Estimates for ideal, clean interfaces

According to estimated r2SCAN+rVV10, ZrIr₃ (100) (Pm3̄m)/AuBr (001) (P4₂/ncm) (remark: this method failed a lab check: work of separation) has a W_sep of 1.37 J m-2.

At the estimated r2SCAN+rVV10 level, HfTe₂ (0001) (P3̄m1)/VIr₃ (111) (Pm3̄m) shows a W_sep of 1.16 J m-2.

According to estimated r2SCAN+rVV10, Li₂Se (110) (Fm3̄m)/Ca₂Nb₂O₇ (110) (Fd3̄m) has a W_sep of 0.54 J m-2.

According to estimated r2SCAN+rVV10, Fe (100) (Im3̄m)/Pr₂O₂Se (011̄1) (P3̄m1) (remark: this method failed a lab check: work of separation) has a W_sep of 1.67 J m-2.

At the estimated r2SCAN+rVV10 level, a film of Tl (0001) on LaPO₄ (001) (remark: this method failed a lab check: a work of adhesion's change between two substrates) shows a W_sep of 0.45 J m-2.

At the estimated r2SCAN+rVV10 level, Nb₂AlC (101̄0) (P6₃/mmc)/Pt₆Si₅ (001) (P2₁/m) shows a W_sep of 2.66 J m-2.

At the estimated r2SCAN+rVV10 level, Cs₂O (0001) (R3̄m)/Ge₂As₂Te₅ (0001) (P3̄m1) shows a W_sep of 0.48 J m-2.

At the estimated r2SCAN+rVV10 level, NbPd₃ (101) (I4/mmm)/RbLaSe₂ (101̄4) (R3̄m) (remark: this method failed a lab check: work of separation) shows a W_sep of 1.66 J m-2.

At the estimated r2SCAN+rVV10 level, P-3m1 ZrSe2(0001) on P42/mnm MgF2(110) shows a W_sep of 0.22 J m-2.

According to estimated r2SCAN+rVV10, RuB₂ (001) (Pmmn)/YTaO₄ (010) (P2/c) (remark: this method failed a lab check: work of separation) has a W_sep of 1.23 J m-2.

According to estimated r2SCAN+rVV10, F-43m CuI(110) on Cmcm InVO4(010) has a W_sep of 0.86 J m-2.

At the estimated r2SCAN+rVV10 level, LaRu₂ (100) (Fd3̄m)/Ni (100) (Fm3̄m) shows a W_sep of 3.77 J m-2.